CrCl3(0001) [R-3]/BiPO4(0001) [P3121] interface / ML-r²SCAN+rVV10 / interface dipole -0.46 eV
P6222 TaGe2(10-10) on I-42m Cu2ZnSiTe4(001) / ML-r²SCAN+rVV10 / interface dipole -0.35 eV